formula	symmetry	theory	absorptive part of the interband relative permittivity at 1.5 eV
Pd3Ag2Ge	No. 162	ML-r2SCAN	14.9